# Approximate values from a learned model for materials that may not exist (not first-principles results)

At the ML-r2SCAN+rVV10 level, C$_{13}$H$_{11}$ClF$_3$NO$_2$ (space group P$\bar{1}$) shows a hole mass of 11.2 m_e.

At the ML-r²SCAN level, Ca$_3$Mn$_2$O$_7$ (space group Cmcm) shows an electronic permittivity of 6.15.

According to ML-r2SCAN+rVV10, the (103) surface plane of Sr$_4$As$_2$O (space group I4/mmm) has an ionization energy of 2.12 eV.

At the ML-r2SCAN+rVV10 level, Ca$_5$Au$_2$N$_2$ (space group C2/m) shows an energy of formation of -0.83 eV/atom.

According to ML-r2SCAN+rVV10 with HSE06 band edges, P63/mmc Sr(10-10) on Fd-3m C(111) (remark: this method failed a lab check) has an electron barrier of 3.92 eV.

According to ML-RPBE, the (111) surface plane of ZrTa$_4$Ru$_5$ (space group P4/mmm) has an adsorption energy of CO by RPBE of -1.97 eV.

At the ML-r²SCAN level, CaYO$_2$Cl (space group P2$_1$/m) shows a shear modulus of 24.3 GPa.

At the ML-BEEF-vdW, on RPBE's structures level, the (100) surface plane of Ba$_3$ZrSnSb$_6$Rh$_6$ (space group Immm) shows an adsorption energy of Cl by BEEF-vdW of -1.85 eV.

At the ML-r2SCAN with HSE06 band edges level, CoSn$_2$ deposited on CdSe(0001) (remark: this method failed a lab check) shows an electron barrier of -0.11 eV.

At the ML-r2SCAN on a learned potential's paths level, diffusion of interstitial N in Ga$_4$P$_3$N (space group P$\bar{4}$3m) (path: the easiest) shows a migration barrier of 1.71 eV.

According to ML-r²SCAN, Nd$_3$YCo$_4$Ge$_6$As$_2$ (space group Pm$\bar{3}$m) has a bulk modulus of 106 GPa.

At the ML-r2SCAN+rVV10 level, monolayer MoSi2N4 on Pt(100) shows a unrelaxed work of separation of 0.58 J/m².

At the ML-r²SCAN level, PrRh2Zn4 (space group I4/mmm) shows a shear modulus of 46.5 GPa.

According to ML-HSE, SrNiGe (space group Pnma) has a predicted band gap of 0.00 eV.

According to ML-HSE06 + SOC, an In$_{0.1875}$Al$_{0.0625}$Ga$_{0.75}$As/Si$_{0.90625}$Sn$_{0.09375}$ heterostructure, coherently strained to (110)-oriented GaAs (remark: this method failed a lab check) has an electron barrier from the first layer into the second of -0.21 eV.

At the ML-r2SCAN+rVV10 with HSE06 band edges level, the cubic FeCo(110)/orthorhombic MgB$_4$(100) contact (remark: this method failed a lab check) shows an electron barrier of 1.10 eV.